Predictions of a model fitted to DFT:

We ran ML-r²SCAN+rVV10 on Sc$_{3}$Se$_{3}$S in R-3m, #166 and found that its ΔE$_{f}$ is -2.0 eV atom⁻¹.
When K$_{2}$NaAlP$_{2}$ in P2$_{1}$/c, #14 is calculated with ML-r²SCAN+rVV10, the m$_{e}$* is 0.3 m₀.
When MoPt$_{2}$Si$_{3}$ on top of Ga$_{2}$AsSb(001) is calculated with ML-r2SCAN meta-GGA, the interfacial energy per unit area (γ$_{int}$) is 0.7 J/m2.
When a neutral Bi vacancy in YBiO4 in C2/c (Bi-rich) is calculated with ML-r2SCAN meta-GGA, the defect formation energy is 6.7 eV.
When TaSi$_{2}$ on top of CdSe(000-1) is calculated with ML-r2SCAN meta-GGA, the interfacial energy per unit area (γ$_{int}$) is 1.5 J/m2.
We ran ML-r2SCAN meta-GGA on rhombohedral Sr3TiMoO8 in R3m and found that its estimated band gap E$_{g}$ is 3.3 eV.
When the (001) surface of Sr$_{3}$Cu$_{2}$Sc$_{2}$O$_{5}$Se$_{2}$ in I4/mmm, #139 (from the bulk band edges) is calculated with ML-r2SCAN meta-GGA, the ionization potential (IP) is 5.1 eV.
When a film of Ni(100) (Fm-3m) on CdF$_{2}$(110) (Fm-3m), fit 2 is calculated with ML-r²SCAN+rVV10 with HSE06 band edges (remark: this method failed a lab check), the Schottky barrier to the conduction band is 0.5 eV.